Machine-learning estimates, not calculations

formula, space group, case, functional, result
TiN, Fm-3m, "vacancy-assisted Re on N sites (with V_N), rock-salt", ML-predicted r2SCAN, migration barrier 4.16 eV
3C-SiC, -, -2 state of the In_C-V_C pair, ML-HSE06, energy barrier for diffusion (excluding formation) 5.83 eV
WS2, P63/mmc, "Li migration by the interstitial mechanism, bulk 2H, charge +1", estimated HSE06, migration barrier 0.53 eV
zinc-blende ZnSe, -, Ru interstitial in the +3 charge state, ML-predicted HSE06, diffusion barrier 1.08 eV
Ga2O3, -, "As interstitial, q = +1, β-phase", surrogate r2SCAN, migration barrier 0.42 eV
ZnTe, F-43m, "migration of interstitial Mg, zinc-blende, charge +2", ML-estimated r2SCAN, long-range migration barrier 0.76 eV
TiO2, P42/mnm, "interstitial Au in the +2 charge state, rutile", ML-estimated r2SCAN, rate-limiting migration barrier 0.69 eV
C, Fd-3m, "+2 state of Sr(i), diamond-cubic", ML-estimated r2SCAN, migration barrier 2.72 eV